Properties predicted by machine learning for materials that may not exist:

Crystal & Symmetry & Functional & Lowest plasma frequency [eV] \\
\hline
monoclinic Tb12Mn4Nb4Al3Ga & Cm, No. 8 & ML-DFT-r2SCAN & 1.00 \\
Ni7AgIr8Se32 & P-3m1 & ML-r²SCAN+rVV10 & 1.41 \\